Estimates for ideal, clean interfaces

CdS (111)A [F-43m] deposited on Bi2Se3 (0001) [R-3m]
functional: estimated r²SCAN+rVV10
work per unit area to separate the interface into two free surfaces: 0.3 J m-2